| Compound | Method | Remark | Result |
|---|---|---|---|
| BaTiO$_3$/LaAl$_{0.5}$Sc$_{0.5}$O$_3$ heterojunction, coherently strained to (001)-oriented LaAl$_{0.75}$In$_{0.25}$O$_3$ | an ML model of a dielectric-dependent hybrid + SOC | this method failed a lab check | valence band offset E$_v$(first layer) − E$_v$(second layer) 0.3 eV |
| ScIn$_3$ contact on diamond(100) | ML-r2SCAN with HSE06 band edges | this method failed a lab check | n-type SBH 4.2 eV |